A fitted model's guesses for known or invented materials (not simulated directly)

At the ML-DFT-r2SCAN level, BaNp2O7Rb2 (I4/mmm, No. 139) shows a separation between the lowest conduction band and the next one of the same spin of 0.01 eV. At the ML-DFT-r2SCAN level, Ba8Ge2Zn (C2/m, No. 12) shows a Young's modulus (Y) of 21.5 GPa. According to ML-r²SCAN+rVV10, Cs2Pd3Se4 (Fmmm, No. 69) (at 300 K) has a percent of heat-carrying phonon scattering due to four-phonon processes of 13.3. At the ML-r²SCAN+rVV10 level, H3PSe4 (P21/c, No. 14) shows a CB1–CB2 separation of 0.02 eV.